Estimates from a network trained on simulations for real and hypothetical materials.

Calculations on Ga(010) on CdF2(111) (fluorite structure) with ML-r2SCAN+rVV10 with HSE06 band edges yield a Schottky barrier Φ_n of 0.26 eV.
Calculations on the (001) surface of LaYCu2Ge2N2 (P4/nmm) with ML-r²SCAN yield a surface energy γ of 1.27 J m⁻².
Calculations on ordered Mg0.25Cd0.75O (P3m1, trigonal) with ML-r²SCAN yield an E_f of -1.57 eV/atom.
With ML-r2SCAN+rVV10, we obtain for S2I9Cl3O6 (P-3m1, trigonal) a modulus of rigidity of 5.8 GPa.